# Machine-learning estimates for possibly hypothetical materials (not first-principles results)

indium bismuth telluride In₅Bi₄Te (space group Immm, #71)
functional: ML-r2SCAN+rVV10
resistivity times mean free path along worst axis: 21.5 ×10⁻¹⁶ Ω m²

calcium tin arsenide Ca₂SnAs₂ (space group I4₁md, #109), at 300 K
functional: ML-r²SCAN
four phonon percent of heat carrying phonons scattering: 9.1

MgVO2(PO4) (space group P21/c)
functional: ML-r²SCAN
highest polar longitudinal frequency: 1221 cm-1

yttrium scandium oxide Y₃Sc₇O₁₄ (space group Amm2, #38)
functional: ML-r²SCAN
resistivity times mean free path along best axis: 23.7 ×10⁻¹⁶ Ω m²

RaAu2S4 (space group I41/a)
functional: ML-r2SCAN shifted to the HSE06 gap
birefringence at long wavelengths: 0.54

InBSe₃ (space group P2, #3)
functional: ML-r2SCAN + SOC
valence spin splitting: 14.97 meV

magnesium scandium hafnium oxide MgSc₂HfO₆ (space group P1, #1)
functional: ML-r2SCAN+U shifted to the HSE06 gap
refractive index at 589 nm: 1.99

Zr₃₂InCo₃Ag₇Rh₂₁ (space group Pmmm, #47)
functional: ML-r²SCAN
sunlight absorbed by an opaque piece: 41.1 %

Th₄Zr₉Cu₃Sn₂N₇ (space group P4mm, #99)
functional: ML-r²SCAN
elastic constant (C11): 271 GPa

NiOsTi₂ intermetallic (space group P2₁/m, #11), neutral Ni vacancy defect (Vac_Ni), Ni-rich
functional: ML-r²SCAN
unrelaxed formation energy: 1.92 eV

Ta2In3Sn3Au2C2 (space group Pmma)
functional: ML-r²SCAN
net moment: 0.000 μB per atom

C₂H₆SbBr₂ (space group Pm, #6)
functional: ML-r2SCAN+rVV10
distance to the next valence band: 0.283 eV

gallium niobium sulfide GaNbS₄ (space group P2/c, #13), at 300 K
functional: ML-r²SCAN
tunnelling percent of conductivity: 5.9

Y2ScIn2 (space group Immm)
functional: ML-r²SCAN
reflectance (650 nm): 53.1 %

KInCl4 (space group P21/c)
functional: ML-r2SCAN+rVV10
mean sound speed: 1.64 km/s

BaAuSeF (space group Cmme)
functional: ML-r²SCAN
zero point energy: 24.1 meV/atom